Estimates, from a fitted model

Columns: ML-estimated volume per atom [Å³]; ML-estimated Debye temperature [K]
ZnPrCsSe3 | 31.3 173
K29Co3Zn2N7Br7O7 (P-1, no. 2) | 26.1 212
Mg2LiAlGe2 | 19.74 456
Al5Sb2.94Te3As0.06 | 29.7 233
V5FeO14 | 13.49 430
LuH5C5BrClO2 | 13.69 221
NiMg4NaAsO8 | 10.56 628
Sm2Cs2Al2Cd3Se10 | 29.5 176
Mn2AsHO3F2 | 12.59 340
Y3La7Li3K9S21 | 26.6 274
CoPPt2O8 | 11.43 390
ZrH7C3NO5F | 9.70 333
CoReH3Se3S4C2 | 18.87 192
BaLi4H6O5 | 9.40 429
SrMg1.96Sc0.04 | 31.7 279
MoRb2H2O3F4 | 15.46 215